Crystal; Symmetry; System; Method; Remark; Result
Mg2Cd3HgSe6; P41; -; ML-r2SCAN and r2SCAN+rVV10; -; electronic contribution to the dielectric constant 6.2
AlAs/In0.625Al0.0625Ga0.3125As on a (001) GaAs substrate; -; -; ML-HSE06 + spin-orbit coupling; this method failed a lab check; electron barrier from the first layer into the second layer -0.5 eV
BaRhAu; P-6m2; neutral Ba vacancy, Ba-rich; ML-r2SCAN+rVV10; -; ΔEf 3.9 eV
C6H20N2S6; P2/c; -; ML-r2SCAN+rVV10, without spin-orbit coupling, averaged at 300 K, over all directions; -; mean hole effective mass mh* 5 m_e
a-Al2O3–crystalline Y3AlC4 interface; -; -; ML-r²SCAN; a learned potential made the glass; work of separation with slabs frozen at the interface geometry 2.8 J/m^2
TlAl2Cl6; P-31m; (10-11) face; ML-r²SCAN; -; electron work function 4.9 eV
amorphous Ti62Zr20Mg18 oxide; -; -; ML-r2SCAN with HSE06's shift; "a learned potential made the glass; this method failed a lab check"; estimated optical band gap (Tauc) 4.2 eV
Si0.52Al0.33P0.15O1.91 glass; -; -; ML-r2SCAN with HSE06's shift; "a learned potential made the glass; this method failed a lab check"; estimated optical band gap (Tauc) 6.9 eV
Hf3TiN5; P63/mmc; -; ML-r²SCAN; -; plasma frequency ωp 2.5 eV
BaS (100) (Fm-3m) deposited on Ag2SiS3 (001) (P21/c); -; -; ML-r2SCAN+rVV10; this method failed a lab check; work of separation 0.6 J/m^2
PtAs3O9; Cc; -; ML-r²SCAN; -; mh* 8 m_e
Ba2ZrO4 (001) (I4/mmm) deposited on TlBiS2 (10-14) (R-3m), coincidence cell 2; -; -; ML-r2SCAN+rVV10; this method failed a lab check; work of separation 0.7 J/m^2
LiAgBi2S4; P21/c; (100) surface; ML-r²SCAN; -; ionisation energy 5.1 eV
Mn3Co2Br5F5; P-1; (012) surface; ML-r2SCAN+U; -; ionisation energy 6.5 eV
MoMnP2; P21/m; (10-1) face; ML-r²SCAN; -; electron work function 4.9 eV
ScAgFe; Cmcm; (001) face; ML-r²SCAN; -; γ_surf 1.3 J/m^2
β-Sc0.75Ga1.25O3/β-Al0.25Ga1.75O3 on a (010) β-In0.5Ga1.5O3 substrate; -; -; an ML model of a dielectric-dependent hybrid + spin-orbit coupling; this method failed a lab check; hole barrier from the first layer into the second layer 0.0 eV
P-1 HfZrO4(101) [baddeleyite (-101)] on Fm-3m AgCl(110); -; -; ML-r2SCAN+rVV10; this method failed a lab check; work of separation 1.1 J/m^2
ScPd4HgCo; Cmmm; -; ML-LDA; -; bulk elastic modulus 175 GPa
silicon strontium oxynitride glass (Si0.71Sr0.29O1.286N0.282); -; -; ML-r²SCAN; a learned potential made the glass; formation energy per atom (ΔEf) -2.7 eV atom⁻¹
CaPtSi3; I4mm; Pt_Si + Si_Pt antisite pair, charge: 0; ML-r²SCAN; -; energy cost of swapping two nearby atoms 0.6 eV
SrSi/InGaAs2 (001) metal-semiconductor junction; -; -; ML-r2SCAN with HSE06 band edges; this method failed a lab check; n-type Schottky barrier height -0.4 eV
La3Ti28Zn7Fe35Hg; R3m; -; ML-r²SCAN; -; plasma frequency ωp 1.9 eV
amorphous Ti1O0.8N0.8 on monolayer WSe2; -; -; ML-r2SCAN with hybrid band edges; "a learned potential made the glass; this method failed a lab check"; electron barrier from the semiconductor into the insulator -0.3 eV